film of CuZn(110) on GeO2(0001) (quartz structure); ML-r2SCAN+rVV10 (remark: this method failed a lab check); work of separation W_sep: 0.34 J/m²